| Formula | Space group | System | Functional | Remark | Result |
|---|---|---|---|---|---|
| amorphous Ta81Hf19 oxide | - | - | ML-r2SCAN with HSE06's shift | a learned potential made the glass; this method failed a lab check | estimated E$_{Tauc}$ 4.71 eV |
| O$_{6}$ScY$_{3}$ | Ia$\bar{3}$, No. 206 | interstitial Y (Y$_\text{i}$) diffusion, ion charge: 3, path: the easiest | ML-HSE06 on a learned potential's paths | - | migration energy 1.49 eV |
| ML ZrS$_{2}$/Re (10$\bar{1}$0) interface | - | - | ML-r2SCAN+rVV10 with HSE06 band edges | this method failed a lab check | electron Schottky barrier 0.69 eV |
| Ca$_{4}$O$_{6}$Pd | R$\bar{3}$c, No. 167 | - | ML-r2SCAN meta-GGA | - | estimated E$_{gap}$ 2.25 eV |
| Cd$_{3}$Ti/a-Al$_{2}$O$_{3}$ gate stack, with 4.5 O/nm² at the interface | - | - | ML-r2SCAN meta-GGA | a learned potential made the glass | W$_{sep}$ (unrelaxed) 2.53 J/m^2 |
| K$_{3}$Mg$_{2}$Te$_{4}$ | P$\bar{1}$, No. 2 | - | ML-r2SCAN meta-GGA | - | bulk elastic modulus 15.3 GPa |
| Cs5Na5Co5Br8Cl12 | C2221 | - | ML-r2SCAN+U+rVV10 | - | effective mass of electrons 40 m0 |
| PdPtSb$_{6}$ | C2/m, No. 12 | - | ML-r2SCAN+rVV10 | - | G-modulus 41.0 GPa |